The ML-estimated room-temperature thermal conductivity of KSbTe2 [Fm-3m] is generally given as 0.94 W m⁻¹ K⁻¹.
Nd0.02Yb0.98VO4 [I41/amd]? ML-estimated thermal conductivity is 4.07 W/(m K).
The ML-estimated thermal conductivity λ of S3SmTl2, for what it's worth, is 0.97 W/(m K).
Actually the ML-estimated thermal conductivity of MnSbV is 11 W m⁻¹ K⁻¹.
AgBiO8W2 has an ML-estimated thermal conductivity λ of 1.37 W/(m K).
Update: FeGa2Te4 ML-estimated coefficient of thermal conductivity is 5.5 W/(m K).
Re: ML-estimated coefficient of thermal conductivity of Cl7Ga2Te4Ti
It's 0.0068 W/(cm K).